Rough figures, taken from calculations and perturbed at random.

What does approximate r²SCAN+rVV10 with HSE06 band edges give for the valence offset (film less substrate) of F-43m ZnSe(110) on C2/m Gd3BiO3(100) (remark: 4f levels left out)? -2.01 eV.
Evaluating the electron barrier from the first layer into the second for β-Al0.5In0.5GaO3/β-Ga2O3 on β-Al0.5In0.5GaO3(001) with approximate dielectric-dependent hybrid with spin–orbit coupling gives about -0.05 eV.
Property: metastable transition level above valence band (-1/-2); system: a Mg–Sc defect pair (MgHf–ScHf) in HfZrO4 (Pc, alloy with ordered site occupancy); approximate DFT-HSE06 value: about 2.19 eV.
Next is an As–O defect pair (AsC–OC) in C (Fd-3m) (remark: As_C–O_C(-1) is lower with its parts further apart), where approximate DFT-HSE06 puts the binding energy (positive if they attract) (As_C(0) + O_C(-1) → As_C–O_C(-1)) at about 5.35 eV.
